Rough figures, taken from calculations and perturbed at random.

Checked the approximate DFT (r2SCAN) energy for N-site substitution in the AlN interior with respect to the main interfacial site for Se in place of N at the interface of AlN on GaN(0001) (2.85×10¹⁴ per cm²) and got about 0.91 eV.
The value we adopt for the approximate DFT (r2SCAN) solute energy relative to the main interface site (Si site, third atomic layer on the Si side) of Pb_Ge or Pb_Si at the Si₀.₅Ge₀.₅/Si(110) interface (1.19 x 10^14 cm^-2) (remark: the alloy is an ordered stand-in) is about 0.05 eV.
Applied to Cd substituting for Al or Ga at the AlN/GaN(0001) interface (2.85 x 10^14 cm^-2), approximate DFT (r2SCAN) gives the site energy when replacing aluminum in the second atomic layer of AlN, with the main interface site taken as zero as 0.0 eV.
Checked the approximate DFT (r2SCAN) ΔE (main interface site → interfacial interstitial site) for interstitial bromine at the interface of Si₀.₇₅Ge₀.₂₅ grown on (110)-oriented silicon (1.19 x 10^14 cm^-2) (remark: another sort of site lies lower; the alloy is an ordered stand-in) and got about 0.01 eV.
In this work, the site energy when replacing a host atom in the second silicon atomic layer, with the main interface site taken as zero for substitutional Bi on Ge or Si sites at the Si/Si₀.₇₅Ge₀.₂₅(001) heterointerface (1.66 x 10^14 cm^-2) (remark: the alloy is an ordered stand-in) at the approximate DFT (r2SCAN) level is -0.1 eV.
Entry for the Al₀.₂₅Ga₀.₇₅N/GaN(0001) heterojunction with an interfacial H interstitial (2.85 x 10^14 cm^-2): approximate hybrid DFT (HSE06) ΔE (main interface site → interfacial interstitial site) = -0.07 eV.
For Sb substituting for As or P at the In₀.₅Al₀.₅As/InP(001) interface (1.43 x 10^14 cm^-2), approximate hybrid DFT (HSE06) gives the energy for P-site substitution in the InP interior with respect to the main interfacial site as 0.08 eV.
For a system consisting of the AlAs/GaAs(001) heterojunction with an interfacial H interstitial (1.56 x 10^14 cm^-2) (remark: a nearly equal site gives another shift), the approximate DFT (r2SCAN) energy of an interstitial in bulk GaAs relative to the main interface site is 0.07 eV.
Using approximate DFT (r2SCAN), we find that the energy for Al-site substitution in the AlN interior with respect to the main interfacial site for Mn substituting for Al or Ga at the AlN/GaN(0001) interface (2.85 x 10^14 cm^-2) (remark: a nearly equal site gives another shift) is about -0.03 eV.
For Cd in place of Al, Ga or In at the interface of In0.5Al0.5P on In0.5Ga0.5P(001) (1.55×10¹⁴ per cm²), the approximate DFT (r2SCAN) energy on the In site in the fourth atomic layer of In₀.₅Ga₀.₅P relative to the main interface site is about 0.11 eV.
Going by approximate hybrid DFT (HSE06), the energy for Ge-site substitution in the Si₀.₅Ge₀.₅ interior with respect to the main interfacial site for N_Ge or N_Si at the Si₀.₅Ge₀.₅/Si(110) interface (1.19 x 10^14 cm^-2) (remark: another sort of site lies lower; the alloy is an ordered stand-in) should be about 0.03 eV.
The approximate DFT (r2SCAN) value of the energy for P-site substitution in the InP interior with respect to the main interfacial site for Se in place of As or P at the interface of In0.5Al0.5As on InP(001) (1.43×10¹⁴ per cm²) is about -0.03 eV.
For the energy for Ga-site substitution in the In₀.₅Ga₀.₅As interior with respect to the main interfacial site for Mn substituting for Ga or In at the In₀.₅Ga₀.₅As/InP(001) interface (1.43 x 10^14 cm^-2), the approximate DFT (r2SCAN) value is -0.05 eV.
Here the energy for As-site substitution in the In₀.₅Ga₀.₅As interior with respect to the main interfacial site for nitrogen occupying the arsenic site at the boundary between the In₀.₅Al₀.₅As layer and the underlying In₀.₅Ga₀.₅As(001) (1.44 x 10^14 cm^-2) is given by approximate hybrid DFT (HSE06) as 0.64 eV.
For reference, the approximate DFT (r2SCAN) site energy w.r.t. the main interface site (substitutional, 1st Ge atomic layer) for a substitutional Te impurity (Ge or Si site) at the Ge-on-Si(001) interface (1.69 x 10^14 cm^-2) is about 0.0 eV.
For S in place of Ge or Si at the interface of Si on Si0.75Ge0.25(001) (1.66×10¹⁴ per cm²) (remark: the alloy is an ordered stand-in), the approximate hybrid DFT (HSE06) energy relative to the main interface site (Ge site, third atomic layer of Si₀.₇₅Ge₀.₂₅) is 0.01 eV.
Modelling In substituting for Al or Ga at the Al₀.₂₅Ga₀.₇₅As/GaAs(001) interface (1.56 x 10^14 cm^-2) with approximate DFT (r2SCAN), one finds that the energy for Ga-site substitution in the seventh GaAs atomic plane with respect to the main interfacial site is about 0.00 eV.
